Estimates, from a fitted model

# ML-estimated band gap [eV]; ML-estimated enthalpy of formation ΔH_f [eV/atom]; ML-estimated mean atomic volume [Å³]; ML-estimated thermal conductivity k [W/(m K)]
Cl0.8Br0.2F3, 4.07 -0.79 15.98 0.95
Ca2YGaS5, 3.18 -1.98 22.5 1.49
Na3Bi0.8Sb0.2, 0.26 -0.48 30.3 1.13
Ag2Y2Nd8Cs2O17, 3.75 -3.18 16.79 1.02
intermetallic Ca3.11Tb0.89Bi3, 0.28 -1.03 31.4 1.18
potassium rubidium yttrium sulfide K0.4Rb0.6YS2, 3.92 -2.16 26.5 2.98
cadmium mercury sulfide Cd0.03Hg0.97S, 1.49 -0.27 24.3 0.82
Sb4Se3O3, 1.54 -0.81 21.2 1.22